Machine-learning estimates, not calculations

wurtzite GaN, Zr interstitial migration, +2 charge state by ML-estimated r²SCAN -> migration barrier 1.75 eV
β-Si3N4 in P63/m, C on Si's site next to Ca on Si's site by estimated HSE -> binding energy (positive if they attract) (C_Si(0) + Ca_Si(0) → C_Si–Ca_Si(0)) 1.8 eV
α-Al2O3 in R-3c, Ga on O's site next to interstitial Mn by ML-predicted HSE -> binding energy (positive if they attract) (Ga_O(-1) + Mn_i(+1) → Ga_O–Mn_i(0)) 2.02 eV
beta-Ga2O3 in C2/m, F on O's site next to Mo on Ga's site by ML-estimated HSE (remark: shallow levels aren't counted) -> transition level above valence band (+3/+2) 1.62 eV
monoclinic HfO2, (N_i–Li_i) defect complex by ML-HSE (remark: shallow levels aren't counted) -> transition level below conduction band (+2/0) 3.45 eV
ZrSiO4 in I41/amd, Be on Zr's site next to interstitial Cu by estimated HSE -> binding energy (positive if they attract) (Fermi level at the valence band's top) 1.01 eV
diamond cubic Si in Fd-3m, (Na_i–Te_Si) defect complex by ML-estimated HSE (remark: shallow levels aren't counted) -> transition level above valence band (+3/+2) 0.23 eV
Cu2O in Pn-3m, Cl on O's site next to Y on Cu's site by ML-HSE -> binding energy (positive if they attract) (Cl_O(-1) + Y_Cu(+2) → Cl_O–Y_Cu(+1)) 1.28 eV
diamond-cubic Ge, vanadium interstitial defect next to substitutional Si by ML-HSE (remark: shallow levels aren't counted) -> transition level above valence band (+2/+1) 0.2 eV
wurtzite AlN in P63mc, C on N's site next to interstitial N by estimated HSE (remark: shallow levels aren't counted) -> transition level above valence band (0/-1) 3.58 eV
c-In2O3, (O_i–Ba_In) defect complex by estimated HSE -> binding energy (positive if they attract) (Ba_In(-1) + O_i(0) → Ba_In–O_i(-1)) 0.47 eV
monoclinic ZrO2 in P2_1/c, (Cr_i–Hf_Zr) defect complex by ML-estimated HSE (remark: shallow levels aren't counted) -> transition level above valence band (+2/+1) 2.73 eV